Note: every value here is a machine-learned estimate of the named method's result; none was calculated or measured. Some random noise has been added.

In ML-predicted DFT (r2SCAN), the energy of segregation (dopant at the optimal interface site minus dopant in the semiconductor) associated with one B atom in an interstitial position at the interface between Y₃Si₅ (AlB2 type with ordered vacancies) and Ge(100) (remark: an idealized interface) is -4.0 eV.
Note that the ML-predicted hybrid DFT (HSE06) binding energy (positive if they attract) (between neutral defects) for chromium replacing tungsten paired with silicon replacing tungsten in 2H-WSe<sub>2</sub> (P6<sub>3</sub>/mmc, hexagonal) is 0.5 eV.
For substitutional Si at the interface of Hf₅Si₃ (Mn5Si3 type) on Ge(100) (remark: an idealized interface), the ML-predicted DFT (r2SCAN) dopant segregation energy is 0.0 eV.
Checked the ML-predicted r²SCAN+rVV10 work of adhesion (energy per area to part the interface into relaxed surfaces, leaving the impurity where the energy is lower) for an overlayer of Ir(001) on zircon-type ZrSiO₄(100) with C at 4.2 atoms per nm² at the buried interface (remark: this method failed a lab check: a work of adhesion's change between two substrates) and got 0.8 J/m².
The ML-predicted hybrid DFT (HSE06) data give the complex binding energy (neutral defects, energy cost of separating the pair) for the C-P pair (C_Si–P_Si) in zinc-blende GeSi (F-43m, ordered alloy) as 0.6 eV.
System: a H_i-Pt_Ge pair in diamond-cubic Ge; functional: ML-predicted hybrid DFT (HSE06); association energy (neutral defects, isolated defects minus complex): 1.59 eV.
The value we adopt for the ML-predicted DFT (r2SCAN) minimum segregation energy (interface minus semiconductor interior, at the most favourable site) of an extra W atom between lattice sites at the interface between Bi and Si(111) (remark: an idealized interface) is -0.3 eV.
ML-predicted hybrid DFT (HSE06) binding energy (positive if they attract) (between neutral defects) for Au on Si's site next to Mn on Ge's site in zinc-blende SiGe (F-43m, an ordered alloy): about 1.0 eV.
With ML-predicted hybrid DFT (HSE06), the overall cluster binding energy (all species neutral, positive when more stable than the fully separated parts) for the TeIn2V complex in α-Ge is 4.2 eV.
The sequential binding energy (energy with which the preformed neutral cluster holds one further neutral interstitial) obtained with ML-predicted hybrid DFT (HSE06) for interstitial Ti added to a dopant-vacancy complex of composition S4V in diamond cubic silicon is 0.7 eV.
The predicted relaxed separation work (lower of the values for leaving the impurity on the film or on the substrate) for the Sr(111)/Al-terminated 211 MAX-type Ti₂AlC(0001) boundary decorated with 8.6 atoms of Zr per square nanometre (remark: this method has passed no lab check, and failed one on pairs that react), using ML-predicted r²SCAN+rVV10, is 1.62 J/m².
ML-predicted hybrid DFT (HSE06) | substitutional Te on the S site and an adsorbed Li atom in adjacent positions in the 1L-WS₂ lattice (remark: all defects neutral) | pair binding energy | about 0.23 eV
